compound & space group & case & method & remark & result \\
\hline
Zr2Cu on GaN(10-10) & - & - & ML-r2SCAN with HSE06 band edges & this method failed a lab check & electron barrier 0.7 eV \\
In$_{2}$SiSeS$_{2}$ & C2/m & - & ML-r2SCAN & - & electronic permittivity by r2SCAN 8 \\
Ga$_{7}$In$_{7}$La$_{2}$Te$_{7}$S$_{17}$ & Cmc2$_{1}$ & migration of the Te interstitial, ion charge: 2, path: the easiest & ML-HSE06 on a learned potential's paths & - & migration barrier 0.6 eV \\
InY$_{3}$Se$_{6}$ & Cmc2$_{1}$ & - & ML-r2SCAN+rVV10 & - & shear modulus 26 GPa \\